## Nb2CrCoIr7Ru6 (space group Amm2)
ML-r2SCAN, quasi-harmonic to first order results
r²SCAN orientation-averaged coefficient of linear thermal expansion at 300 K: 6.9 ppm/°C

## CuGa2O9PbZr2 (space group Pnma, no. 62)
ML-r2SCAN, quasi-harmonic to first order results
r²SCAN orientation-averaged coefficient of linear thermal expansion at 300 K: 7.6 ppm/°C

## NaFeIO6 (space group P312)
ML-r²SCAN results
mean linear CTE at 300 K: 14.6 ppm/°C

## CoSc2 (space group I4/mmm, no. 139)
ML-r2SCAN+rVV10 results
mean linear CTE at 300 K: 10.1 ppm/°C

## Co3Mo4Si5 (space group Amm2, no. 38)
ML-r2SCAN, quasi-harmonic to first order results
r²SCAN orientation-averaged coefficient of linear thermal expansion at 300 K: 7.7 ppm/°C

## InSc2Zr5 (space group Amm2, no. 38)
ML-r²SCAN results
mean linear CTE at 300 K: 8.6 ppm/°C

## C2CaNi (space group P4/nmm, no. 129)
ML-r2SCAN, quasi-harmonic to first order results
r²SCAN orientation-averaged coefficient of linear thermal expansion at 300 K: 10.3 ppm/°C

## P2SiSr (space group I-42d, no. 122)
ML-r²SCAN results
mean linear CTE at 300 K: 11.2 ppm/°C

## ZnB2O4 (space group P21/m)
ML-r2SCAN, quasi-harmonic to first order results
r²SCAN orientation-averaged coefficient of linear thermal expansion at 300 K: 5.5 ppm/°C

## Pt3Zn2Al (space group Imma)
ML-r2SCAN, quasi-harmonic to first order results
r²SCAN orientation-averaged coefficient of linear thermal expansion at 300 K: 11.3 ppm/°C

## GeO8Te3 (space group I-42m, no. 121)
ML-r2SCAN, quasi-harmonic to first order results
r²SCAN orientation-averaged coefficient of linear thermal expansion at 300 K: 11.9 ppm/°C

## CaGeNdO7Si (space group P1, no. 1)
ML-r2SCAN, quasi-harmonic to first order results
r²SCAN orientation-averaged coefficient of linear thermal expansion at 300 K: 6.9 ppm/°C

## Al2MnSn (space group P4/mmm, no. 123)
ML-r²SCAN results
mean linear CTE at 300 K: 19.4 ppm/°C

## B3FeRh10 (space group Fm-3m, no. 225)
ML-r2SCAN, quasi-harmonic to first order results
r²SCAN orientation-averaged coefficient of linear thermal expansion at 300 K: 8.6 ppm/°C

## MgScGaO4 (space group P4122)
ML-r2SCAN, quasi-harmonic to first order results
r²SCAN orientation-averaged coefficient of linear thermal expansion at 300 K: 6.3 ppm/°C

## ZrTa4Nb (space group P-3m1)
ML-r2SCAN, quasi-harmonic to first order results
r²SCAN orientation-averaged coefficient of linear thermal expansion at 300 K: 6.7 ppm/°C